Sr3Sb (I4/mmm) was studied in ML-DFT-r2SCAN, where its energy of the lowest-lying plasmon equals 9.8 eV. Within ML-r2SCAN+rVV10, the neutral V_O defect in Sr2Al2O5 (strontium aluminum oxide) (No. 46) is found to have a total magnetic moment change ΔM upon vacancy formation of -0.002 μ_B.